ML estimates

Within ML-r2SCAN, Pd5Zn3 (No. 55) is found to have an interband part of Im ε(ω) at a photon energy of 0.5 eV of 60.
Within ML-r2SCAN with HSE06 band edges, a Zr_Y center in S4Y2Zn (No. 62) (in the growth that favours it most) (remark: further charges may be stable) is found to have a ΔE_f(q = 0) with the Fermi energy at the VBM of 0.67 eV.
H14N4OP9 (No. 2) was studied in ML-r2SCAN+rVV10, where its stiffness matrix element C11 equals 21 GPa.
Within ML-r2SCAN+rVV10, BrSe2 (No. 62) is found to have an atomization energy per atom with SOC of 2.27 eV atom⁻¹.
Rb2SeBr4Cl2 (I4/mmm) was studied in ML-r2SCAN+rVV10 shifted to the HSE06 gap, where its α at 589 nm (direct transitions only) equals 0.0 per μm.
Within ML-r2SCAN, Mn3Pt5Rh3U7 (No. 187) is found to have a density of states at the Fermi level of 1.11 per eV per atom.
Within ML-r2SCAN, Sr3RuGe3 (Cmcm) is found to have a σ_abs/V for a small spherical nanoparticle in water at λ = 700–1350 nm of 5.59 μm²/μm³.
Cs2F6NaSc (No. 225) was studied in ML-r2SCAN, where its electron polaron coupling constant α equals 17.4.
Within ML-r2SCAN, As8Ga7In (No. 216) is found to have a band strength A of the most intense IR absorption of 2124 km/mol.
F2PTe (No. 12) was studied in ML-r2SCAN+rVV10, where its predicted minimum direct band gap equals 1.87 eV.
Within ML-r2SCAN, In2O5Zn2 (No. 12) is found to have a max. phononic bandgap width of 0 cm^-1.
PuRbTe4 (No. 125) was studied in ML-r2SCAN+rVV10, where its energy separation to the next conduction band of the same spin equals 0.00 eV.